Task: estimate the ML-r²SCAN with HSE06 band edges result for C on N's site in YAl3N4 (space group Cm) (in the growth that favours it most) (remark: further charges may be stable).
Answer: formation energy with Fermi level at valence band top (charge +2) -0.79 eV

Q: What does ML-r²SCAN+rVV10 with HSE06 band edges give for a native Se interstitial (Se$_{\mathrm{i}}$) in GeSSe (space group P2$_1$/c) (in the growth that favours it most) (remark: further charges may be stable)?
A: The formation energy with Fermi level at valence band top (charge +2) is 0.34 eV.

Q: What does ML-r²SCAN+rVV10 with HSE06 band edges give for a native Se interstitial (Se$_{\mathrm{i}}$) in ordered Hg$_{0.5}$Zn$_{0.5}$Se (space group P$\bar{4}$m2) (in the growth that favours it most) (remark: further charges may be stable)?
A: The formation energy with Fermi level at valence band top (charge +2) is 1.20 eV.

Task: estimate the ML-r²SCAN+rVV10 with HSE06 band edges result for a Cd antisite on the Sn site (Cd$_{\mathrm{Sn}}$) in stannite Ag$_2$CdS$_4$Sn (in the growth that favours it most) (remark: further charges may be stable).
Answer: formation energy with Fermi level at valence band top (charge +2) 2.33 eV

Task: estimate the ML-r²SCAN with HSE06 band edges result for a native Rh interstitial (Rh$_{\mathrm{i}}$) in CdMgRh$_2$S$_5$ (space group Pbcn) (in the growth that favours it most) (remark: further charges may be stable).
Answer: formation energy with Fermi level at valence band top (charge +2) 1.12 eV

Task: estimate the ML-r²SCAN with HSE06 band edges result for Zr on Ti's site in Ba3Ti2O7 (space group Fmm2) (in the growth that favours it most) (remark: further charges may be stable).
Answer: formation energy with Fermi level at valence band top (charge +2) -0.08 eV

Q: What does ML-r²SCAN with HSE06 band edges give for Cr on Ga's site in Ga2O3 (space group C2/m) (in the growth that favours it most) (remark: further charges may be stable)?
A: The formation energy with Fermi level at valence band top (charge +2) is -2.49 eV.

Q: What does ML-r²SCAN with HSE06 band edges give for a native H interstitial (H$_{\mathrm{i}}$) in C$_9$H$_{16}$N$_2$O$_3$ (space group P$\bar{1}$) (in the growth that favours it most) (remark: further charges may be stable)?
A: The formation energy with Fermi level at valence band top (charge +2) is -1.56 eV.

Task: estimate the ML-r²SCAN with HSE06 band edges result for a N-for-Se substitution (N$_{\mathrm{Se}}$) in Se$_3$Tb$_2$ (space group Ia$\bar{3}$) (in the growth that favours it most) (remark: further charges may be stable).
Answer: formation energy with Fermi level at valence band top (charge +2) 2.14 eV

Task: estimate the ML-r²SCAN with HSE06 band edges result for interstitial P in CdGeP2 (space group I-42d) (in the growth that favours it most) (remark: further charges may be stable).
Answer: formation energy with Fermi level at valence band top (charge +2) 2.14 eV

Q: What does ML-r²SCAN with HSE06 band edges give for a missing P atom (v$_{\mathrm{P}}$) in α-CdP$_2$ (in the growth that favours it most) (remark: further charges may be stable)?
A: The formation energy with Fermi level at valence band top (charge +2) is 1.34 eV.

Q: What does ML-r²SCAN with HSE06 band edges give for a missing Cd atom (v$_{\mathrm{Cd}}$) in ordered Cd$_{0.5}$Mg$_{0.5}$O (space group Pna2$_1$) (in the growth that favours it most) (remark: further charges may be stable)?
A: The formation energy with Fermi level at valence band top (charge +2) is 3.37 eV.

Task: estimate the ML-r²SCAN with HSE06 band edges result for a S-on-Pr antisite in hexagonal CdPrRbS₃ (space group P6₃mc, No. 186) (Δμ at the growth limit of lowest defect ΔH_f) (remark: further charges may be stable).
Answer: formation energy with Fermi level at valence band top (charge +2) 1.03 eV

Task: estimate the ML-r²SCAN with HSE06 band edges result for a Cr-for-Sn substitution (Cr$_{\mathrm{Sn}}$) in In$_2$P$_4$SnZn (space group I$\bar{4}$2m) (in the growth that favours it most) (remark: further charges may be stable).
Answer: formation energy with Fermi level at valence band top (charge +2) 1.98 eV

Q: What does ML-r²SCAN+rVV10 with HSE06 band edges give for a Cd antisite on the Mg site (Cd$_{\mathrm{Mg}}$) in ordered Mg$_{0.5}$Cd$_{0.5}$Te (space group P$\bar{4}$m2) (in the growth that favours it most) (remark: further charges may be stable)?
A: The formation energy with Fermi level at valence band top (charge +2) is 0.82 eV.

Q: What does ML-r²SCAN with HSE06 band edges give for a Ni-for-Ti substitution (Ni$_{\mathrm{Ti}}$) in Ruddlesden-Popper Ca$_3$O$_7$Ti$_2$ (in the growth that favours it most) (remark: further charges may be stable)?
A: The formation energy with Fermi level at valence band top (charge +2) is -0.50 eV.